Estimates, from a fitted model

Columns: ML-estimated zero-frequency dielectric constant; ML-estimated volume per atom [Å³ per atom]; ML-estimated heat of formation [eV/atom]; ML-estimated bandgap [eV]
N5 O8 Tl1 (Pbca) = 6.6 13.91 -0.22 2.98
As2 H6 O9 Sr1 = 6.8 11.26 -1.54 5.33
Dy1 Ta1 Te4 (I41/amd) = 19.4 29.6 -0.84 0.29
Na5(PO4)Te = 7.8 16.99 -2.02 3.62
Ba2TbNb0.95Ta0.05Ce0.018O6.036 = 41.0 15.19 -3.41 3.73
Sr0.3Ba0.7FeO2.5 (P21/c) = 18.5 14.83 -2.41 2.19
As1 F7 Sr2 = 7.6 15.04 -3.39 5.98
Mn0.6Zn2Ni0.4WO6 = 20.1 10.91 -1.98 2.57
EuF6Mg3N = 7.9 12.10 -3.40 3.08
TeSi2 = 11.6 24.7 -0.09 0.80
Sr3Ga2N4 = 18.8 16.01 -0.83 2.41
Co2 Cu1 Mg3 O7 = 10.0 9.74 -2.07 1.59
C4 O7 Ru1 S7 = 4.83 18.59 -0.65 2.07
Ti0.99V0.01O2 (I41/amd) = 45.2 11.30 -3.25 3.19
Sc0.1Bi2.72Al0.05O4 = 42.3 16.32 -1.37 3.05
Ca0.6Fe0.4O = 14.0 12.75 -2.55 2.01
TaTiFeO6 = 37.9 11.15 -2.77 2.14
B1.96Fe0.04WO6 = 10.5 11.51 -2.37 2.77
Mg1 Na1 O4 V1 = 8.0 11.96 -2.63 3.49
Ge2 H2 Na2 O8 Zr1 = 8.5 12.61 -2.21 4.95
Cu4CaO5 = 12.1 11.03 -1.29 1.06
C2 Ca2 Cl1 Li1 O10 = 8.4 12.04 -1.83 6.45
cesium tantalate = 127 17.42 -2.87 3.86
F2Pt = 5.9 13.64 -1.22 2.64
Ca4 F12 Mn1 Rb2 = 7.6 15.53 -3.76 7.38
Hg1 S4 Sc2 = 17.4 21.9 -1.62 1.68
La2 Mg1 O6 W1 = 19.9 12.60 -3.17 0.95
Bi2 O12 Pb6 W1 = 44.2 17.62 -1.39 2.79
Te0.85Se0.15 = 35.8 32.5 -0.04 0.52